Rough figures, taken from calculations and perturbed at random

| formula | symmetry | case | functional | remark | result |
|---|---|---|---|---|---|
| c-diindium trioxide | - | Si-C pair (Si_In–C_O) | approximate HSE06 | the host may rearrange around C_O–Si_In(+7); C_O–Si_In(+7) may not be converged; C_O(+6) may not be converged | pair binding energy (positive = bound) for Fermi level at the host's own trapped hole's level -0.13 eV |
| β-Ga2O3 | C2/m | S on O's site next to interstitial Li | approximate HSE06 | - | pair binding energy (positive = bound) for Fermi energy at mid-gap 0.16 eV |
| wurtzite aluminium nitride | - | Li-Be pair (Li_Al–Be_Al) | approximate HSE06 | - | pair binding energy (positive = bound) for Fermi energy at mid-gap -1.45 eV |
| orthorhombic hafnium(IV) oxide | Pca2₁, No. 29 | H-Y pair (Hᵢ–Y_Hf) | approximate HSE06 | the host may rearrange around Y_Hf(+1) | pair binding energy (positive = bound) for Fermi level at the host's own trapped hole's level -0.03 eV |
| bromellite (beryllium monoxide) | - | H-H pair (Hᵢ–Hᵢ) | approximate HSE06 | - | pair binding energy (positive = bound) for Hᵢ (q = -1) + Hᵢ (q = +1) -> (Hᵢ–Hᵢ) (q = 0) 2.19 eV |
| wurtzite GaN | P63mc | C on N's site next to a vacancy of Ga | approximate HSE06 | C_N–v_Ga(0) can rearrange into a lower defect; C_N–v_Ga can rearrange into a lower defect | pair binding energy (positive = bound) for C_N (q = 0) + V_Ga (q = 0) -> (C_N–V_Ga) (q = 0) 3.03 eV |
| rhombohedral lanthanum aluminium oxide | - | H-N pair (Hᵢ–N_O) | approximate HSE06 | - | pair binding energy (positive = bound) for N_O (q = +4) + Hᵢ (q = +1) -> (N_O–Hᵢ) (q = +5) -0.52 eV |
| beta-trisilicon tetranitride | P6₃/m, No. 176 | P-C pair (P_Si–C_Si) | approximate HSE06 | - | pair binding energy (positive = bound) for neutral pair from neutral constituents 2.41 eV |
| zinc-blende cadmium(II) telluride | - | Na-Ga pair (Na_Cd–Ga_Cd) | approximate HSE06 | - | pair binding energy (positive = bound) for neutral pair from neutral constituents 2.32 eV |
| zincite (zinc monoxide) | - | vacancy-Ag pair (V_Zn–Ag_Zn) | approximate HSE06 | - | pair binding energy (positive = bound) for Ag_Zn (q = 0) + V_Zn (q = -1) -> (Ag_Zn–V_Zn) (q = -1) 0.97 eV |
| monoclinic ordered Hf₀.₅Zr₀.₅O₂ | Pc, No. 7 | W-Mg pair (W_Hf–Mg_Hf), atomically ordered alloy | approximate HSE06 | - | pair binding energy (positive = bound) for Mg_Hf (q = -2) + W_Hf (q = 0) -> (Mg_Hf–W_Hf) (q = -2) 0.16 eV |
| cubic scandium sesquioxide | Ia3̄, No. 206 | vacancy-Zr pair (V_O–Zr_Sc) | approximate HSE06 | - | pair binding energy (positive = bound) for Zr_Sc (q = -1) + V_O (q = -1) -> (Zr_Sc–V_O) (q = -2) 0.14 eV |
| diamond-cubic germanium | Fd3̄m, No. 227 | S-In pair (S_Ge–In_Ge) | approximate HSE06 | - | pair binding energy (positive = bound) for neutral pair from neutral constituents 1.66 eV |
| ZrSiO4 | I41/amd | P on Si's site next to a vacancy of O | approximate HSE06 | - | pair binding energy (positive = bound) for P_Si (q = -1) + V_O (q = 0) -> (P_Si–V_O) (q = -1) 1.33 eV |
| hexagonal lanthanum sesquioxide | - | oxygen–lanthanum divacancy (V_O–V_La) | approximate HSE06 | - | pair binding energy (positive = bound) for V_La (q = -3) + V_O (q = +1) -> (V_La–V_O) (q = -2) 0.63 eV |
| rutile tin(IV) oxide | - | Ga-Ga pair (Ga_Sn–Ga_Sn) | approximate HSE06 | the host may rearrange around Ga_Sn–Ga_Sn(+1) | pair binding energy (positive = bound) for Ga_Sn (q = 0) + Ga_Sn (q = +1) -> (Ga_Sn–Ga_Sn) (q = +1) 0.19 eV |
| fluorite calcium difluoride | - | F-F pair (Fᵢ–Fᵢ) | approximate HSE06 | the host may rearrange around F_i(+1) | pair binding energy (positive = bound) for Fᵢ (q = 0) + Fᵢ (q = +1) -> (Fᵢ–Fᵢ) (q = +1) 0.26 eV |
| zinc-blende Si₀.₅Ge₀.₅ | - | vacancy-B pair (V_Si–B_Si), atomically ordered alloy | approximate HSE06 | B_Si–v_Si(-3) can rearrange into a lower defect; B_Si–v_Si can rearrange into a lower defect; B_Si(-1) can rearrange into a lower defect | pair binding energy (positive = bound) for B_Si (q = -1) + V_Si (q = -2) -> (B_Si–V_Si) (q = -3) -0.48 eV |
| diamond cubic Si | Fd-3m | Sb on Si's site next to Sn on Si's site | approximate HSE06 | - | pair binding energy (positive = bound) for neutral pair from neutral constituents -0.1 eV |
| MgO | Fm-3m | N on O's site next to Sc on Mg's site | approximate HSE06 | - | pair binding energy (positive = bound) for N_O (q = -1) + Sc_Mg (q = +1) -> (N_O–Sc_Mg) (q = 0) 1.11 eV |
| 4H-carborundum | P6₃mc, No. 186 | Mg-Be pair (Mg_Si–Be_Si) | approximate HSE06 | - | pair binding energy (positive = bound) for Be_Si (q = -2) + Mg_Si (q = -1) -> (Be_Si–Mg_Si) (q = -3) -0.85 eV |
| zinc-blende gallium monoarsenide | - | As-As pair (As_Ga–As_Ga) | approximate HSE06 | the host may rearrange around As_Ga–As_Ga(0) | pair binding energy (positive = bound) for Fermi energy at the conduction band edge 0.53 eV |
| molybdenite (moly disulfide) | P6₃/mmc, No. 194 | vacancy-W pair (V_S–W_Mo) | approximate HSE06 | - | pair binding energy (positive = bound) for neutral pair from neutral constituents -0.14 eV |
| alpha-Al2O3 | R-3c | Ga on Al's site next to a vacancy of Al | approximate HSE06 | Ga_Al–v_Al(+2) can rearrange into a lower defect; Ga_Al–v_Al can rearrange into a lower defect; v_Al(+2) can rearrange into a lower defect; the host may rearrange around v_Al(+2); v_Al can rearrange into a lower defect | pair binding energy (positive = bound) for Ga_Al (q = 0) + V_Al (q = +2) -> (Ga_Al–V_Al) (q = +2) -0.37 eV |